These calculated values have been blurred a little, so none is exact.

For diffusion of interstitial Zn in α-quartz GeO₂ (P3₁21, q = +2), the upper limit on E_mig for 3D diffusion at the approximate r²SCAN level of theory is 1.59 eV.
Q: What is the approximate r²SCAN upper limit on E_mig for 3D diffusion for diffusion of interstitial Cr in rutile GeO₂ (P4₂/mnm, q = +3, unpaired electrons: 3)? A: 1.81 eV.
Q: What is the approximate r²SCAN upper limit on E_mig for 3D diffusion for P migration by the interstitial mechanism in WS2 (P63/mmc, bulk 2H, charge -1)? A: about 4.51 eV.
With exchange and correlation described by approximate r²SCAN, the upper limit on E_mig for 3D diffusion for diffusion of interstitial Hf in hexagonal La₂O₃ (P3̄m1, q = +4) is about 2.60 eV.
We consider diffusion of interstitial Zr in zircon-type HfSiO₄ (I4₁/amd, q = +4), for which the approximate r²SCAN upper limit on E_mig for 3D diffusion is 2.54 eV.
The approximate r²SCAN value of the upper limit on E_mig for 3D diffusion for Zr migration by the interstitial mechanism in HfSiO4 (I41/amd, zircon-type, charge +2) is 2.19 eV.
The predicted upper limit on E_mig for 3D diffusion for diffusion of interstitial P in wurtzite ZnO (P6₃mc, q = +3) (remark: In r2SCAN a form with the displaced host atom further from the guest, or the host further rearranged, lies up to 0.3 eV below the lowest compact form; At the lowest form or the saddle a carrier is only weakly bound, and spreads over much of the supercell), using approximate r²SCAN, is about 1.5 eV.
